According to ML-r²SCAN+rVV10, the (001) face of ordered Ac$_2$Te$_{0.5}$S$_{2.5}$ [C2/m, no. 12] has a valence band maximum below the vacuum level of 5.70 eV.
According to ML-r²SCAN+rVV10, HfCs$_4$Te$_4$ [P-43n, no. 218] has a formation energy from the elements of -1.27 eV per atom.
According to ML-r²SCAN+rVV10, P$_2$Se$_2$S [I4mm, no. 107] has a compression modulus of 21.5 GPa.
At the ML-r²SCAN+rVV10 level, the (321) surface of K2Au3Bi5 [Ibam] shows an E$_{surf}$ of 0.45 J m-2.
At the ML-r²SCAN+rVV10 level, Sb(0001)/SrF$_2$(110) (remark: this method failed a lab check) shows a work of interfacial separation per unit area of 0.23 J m-2.
At the ML-r²SCAN+U level, Mn$_6$(CrO$_4$)$_4$·Li$_2$O [Cc, no. 9] shows a compression modulus of 162 GPa.
According to ML-DFT (r2SCAN), a-SiO$_2$/(Po,Ra)O$_x$/a-HfO$_2$ (Po:Ra = 50:50 in the interlayer) (remark: a learned potential made the glass; this method failed a lab check; the HfO2 is largely crystalline) has a V$_{th}$ shift of -1.317 V.
At the ML-DFT (r2SCAN) level, the (010) surface of ScTa3Hg [Imma] shows a work function of 3.96 eV.
At the ML-DFT (r2SCAN) level, a neutral $\mathrm{Vac_{Be}}$ center in ordered BeGe$_{0.5}$Si$_{0.5}$Sb$_2$ [I-4, no. 82] (Be-rich conditions) shows a ΔE$_f$ of 1.69 eV.
According to an ML model of a dielectric-dependent hybrid+SOC, β-Al0.25In0.5Ga1.25O3/β-Al1.5In0.25Ga0.25O3 on β-Al0.25Ga1.75O3(001) (remark: this method failed a lab check) has a conduction band step from β-Al$_{0.25}$In$_{0.5}$Ga$_{1.25}$O$_3$ to β-Al$_{1.5}$In$_{0.25}$Ga$_{0.25}$O$_3$ of 1.10 eV.
According to ML-DFT (r2SCAN), Ti4Sn5O18 [P321] has an estimated E$_{gap}$ of 2.77 eV.
According to ML-DFT (r2SCAN), Si$_{27.3}$Mg$_{14.1}$O$_{38.7}$N$_{19.9}$ glass (remark: a learned potential made the glass) has a total dielectric constant (electronic + ionic) of 7.7.
At the ML-r²SCAN+rVV10 with HSE06 band edges level, the Td-WTe$_2$/1L TiS$_3$ contact (remark: this method failed a lab check) shows a Φ$_{Bn}$ of 0.33 eV.
At the ML-DFT (r2SCAN) level, a-Al$_2$O$_3$ covered by crystalline RuTa (remark: a learned potential made the glass) shows a W$_{sep}$ (unrelaxed) of 3.14 J m-2.
At the ML-r²SCAN+rVV10 level, As$_{20}$H$_{14}$Cl$_2$ [P2$_1$/c, no. 14] shows an effective mass (holes) of 1.97 mₑ.
According to ML-r²SCAN with HSE06 band edges, a $\mathrm{Ru_{Sc}}$ center in Sc$_2$O$_3$ (scandium oxide) [C2/m, no. 12] (remark: further charges may be stable) has a (-1/0) thermodynamic transition level above the valence band edge of 3.78 eV.